This document contains no calculations or measurements, only machine-learned estimates of what each named method would give. Some random noise has been added.

At the ML-predicted r2SCAN+rVV10 level, the relaxed work of separation (cost per unit area of detaching the film, with the impurity on the more favourable face) for lead(111) bonded to Al-terminated Ti2AlC(0001) with 12.4 atoms/nm² of S in between (remark: this method has passed no lab check, and failed one on pairs that react) is 0.92 J m⁻².
For ditungsten carbide (101) coated with thallium(0001), with 1.23 ML of S at the boundary (remark: not checked against measurements), the ML-predicted r2SCAN meta-GGA relaxed separation work (lower of the values for leaving the impurity on the film or on the substrate) is 0.76 J m⁻².
The predicted impurity-modified work of separation for the interface between niobium(110) and polar orthorhombic hafnia-type hafnium oxide (210) containing Cl at 12.3 atoms per nm² (remark: this method failed a lab check: a work of adhesion's change between two substrates), using ML-predicted r2SCAN+rVV10, is about 0.83 J m⁻².
At the ML-predicted r2SCAN+rVV10 level, the relaxed adhesion energy (work per area to split the interface, minimized over which surface keeps the impurity) for the rhodium(001)/polar orthorhombic hafnia-type zirconia(100) boundary decorated with 6.8 atoms/nm² of F (remark: this method failed a lab check: a work of adhesion's change between two substrates) is about 2.38 J m⁻².
We consider the magnesium(0001)/dimolybdenum carbide (111) interface after the addition of 0.92 ML of Cl (remark: this method has passed no lab check, and failed one on pairs that react), for which the ML-predicted r2SCAN+rVV10 relaxed work of separation is 0.9 J m⁻².
Method: ML-predicted r2SCAN meta-GGA; property: relaxed work of separation (impurity left on the energetically preferred surface); structure: the interface between indium(101) and polar orthorhombic hafnia-type hafnium oxide (100) containing an amount of Al equivalent to 1.25 ML (remark: not checked against measurements); value: 1.0 J m⁻².
Estimated relaxed interfacial work of separation for chromium(110)/tantalum hemicarbide (0001) with 0.56 ML of B between film and substrate (remark: not checked against measurements) (ML-predicted r2SCAN meta-GGA): 5.78 J m⁻².
This section concerns a film of osmium(0001) on zinc oxide (10-10) with 4.0 atoms/nm² of O at the interface (remark: not checked against measurements), whose relaxed adhesion energy (work per area to split the interface, minimized over which surface keeps the impurity) in ML-predicted r2SCAN meta-GGA is 0.5 J m⁻².
The relaxed work of adhesion obtained with ML-predicted r2SCAN+rVV10 for niobium(110)/hafnium disilicide (111) with 1.4e15 O atoms per square centimetre between film and substrate (remark: this method has passed no lab check, and failed one on pairs that react) is 1.01 J m⁻².
Checked the ML-predicted r2SCAN+rVV10 separation energy per unit area (after relaxation, impurity kept on the side that minimizes the energy) for tungsten(110) in contact with lanthanum oxyorthosilicate (-101) across an interface containing N at a coverage of 1/2 ML (remark: this method failed a lab check: a work of adhesion's change between two substrates) and got 1.22 J m⁻².
Modelling the interface between CuPd(110) and zinc gallate (001) containing 4.3e14 Ti atoms per square centimetre (remark: not checked against measurements) with ML-predicted r2SCAN meta-GGA, one finds that the relaxed film-substrate work of separation is about 3.0 J m⁻².
The entry for aluminum(111) on B-terminated aluminum diboride (0001) with 8.6 C atoms per square nanometre between them (remark: this method has passed no lab check, and failed one on pairs that react) records the ML-predicted r2SCAN+rVV10 relaxed separation work (lower of the values for leaving the impurity on the film or on the substrate) as 1.3 J m⁻².
Note on the gold(111)/tungsten trioxide (001) interface after the addition of 3.7e14 atoms/cm² of Mn (remark: this method failed a lab check: a work of adhesion's change between two substrates): relaxed adhesion energy (work per area to split the interface, minimized over which surface keeps the impurity) with ML-predicted r2SCAN+rVV10 is 0.9 J m⁻².
The ML-predicted r2SCAN meta-GGA number for the relaxed film-substrate work of separation of a layer of chromium(110) on a substrate of yttrium oxyfluoride (0001) with S at a dose of 5.0e14 cm^-2 sandwiched between them (remark: not checked against measurements) is 0.10 J m⁻².
The ML-predicted r2SCAN+rVV10 data give the work of separation for copper(111) on magnesium gallate (001) with N at 0.56 monolayer coverage trapped beneath the film (remark: this method failed a lab check: a work of adhesion's change between two substrates) as 0.3 J m⁻².
The table lists the ML-predicted r2SCAN meta-GGA work of separation for chromium(110) on magnesium oxide (110) with Mn at a coverage of 0.17 ML between them (remark: not checked against measurements) as 2.62 J m⁻².
The work of adhesion (energy per area to part the interface into relaxed surfaces, leaving the impurity where the energy is lower) for the calcium(111)/titanium nitride (110) boundary decorated with H at 3/4 monolayer coverage (remark: not checked against measurements), according to ML-predicted r2SCAN meta-GGA, is 2.8 J m⁻².
